formula & space group & case & functional & remark & result \\
\hline
hexagonal Ru(10-10)/cubic LaRu$_2$(111) interface & - & - & ML-r²SCAN+rVV10 & this method failed a lab check & work of separation (WoS) 3.78 J/m^2 \\
bilayer PbF4 & - & - & ML-r²SCAN+rVV10 & this method failed a lab check & reversible work of separation per unit interface area 0.437 J/m^2 \\
Ba2SrGe2 & R3 & Ge migration by the vacancy mechanism, path: the easiest & ML-r²SCAN on a learned potential's paths & - & E$_{mig}$ 1.54 eV \\
cobalt digermanide & #225 & (210) facet & ML-DFT (r2SCAN) & - & E$_{surf}$ 1.23 J/m^2 \\